However they are worded, all statements below give machine-learned estimates of the named method's results, not calculations or measurements. Some random noise has been added.

Using ML-HSE06, we find that the pair binding energy (energy of the isolated neutral defects minus that of the neutral pair) for a pair of adjacent defects in InGaZnO4 (P2/m) comprising the F-on-O substitution and S at a site normally held by O is 0.12 eV.
Within ML-HSE06, the complex binding energy (sum of the two neutral formation energies minus that of the neutral pair) for Hf0.5Zr0.5O2 in hafnia's polar orthorhombic form, with Hf and Zr in alternate (001) planes containing a single Fe atom replacing Hf and substitutional C on the O site as nearest neighbours comes to 2.9 eV.
Checked the ML-HSE06 pair binding energy (energy of the isolated neutral defects minus that of the neutral pair) for a pair of adjacent defects in ZnSe comprising one C atom in place of a host Zn atom and an extra Ta atom between lattice sites and got 5.2 eV.
As for the N_S substitutional defect and an extra F atom on the monolayer side by side in monolayer WS2, the binding energy (separated minus paired, all defects neutral) with ML-HSE06 comes out at about 1.74 eV.
With the ML-HSE06 functional, the association energy (energy released on pairing, with all species neutral) for N on the Se sublattice and a single Nb adatom on neighbouring sites in monolayer WSe2 works out to 2.2 eV.
ML-HSE06 | monolayer MoSe2 with an extra O atom on the monolayer sitting right next to the Nb-on-Mo substitution | binding energy (energy released when two neutral defects form a neutral pair) | about 1.13 eV
If ML-HSE06 is used for one Al atom in place of a host Zr atom directly beside the O interstitial in monoclinic ZrO2, the resulting binding energy (neutral pair relative to its separate neutral parts, positive if bound) is about 0.9 eV.
As for the first-neighbour pair formed by a vacancy on the As sublattice and the Nb interstitial in GaAs (F-43m) (remark: all defects neutral), the binding energy with ML-HSE06 comes out at 2.42 eV.
Modelling the 1NN complex of the Ti_i defect with an extra Mn atom between lattice sites in zinc-blende ZnSe with ML-HSE06, one finds that the neutral-pair binding energy (positive when the pair is more stable than its separate neutral parts) is 2.51 eV.
